Within ML-r²SCAN+rVV10, melt-quenched amorphous Ge₀.₇₇Si₀.₂₃O₂ (remark: a learned potential made the glass) is found to have an energy of formation from the elements of -2.0 eV atom⁻¹.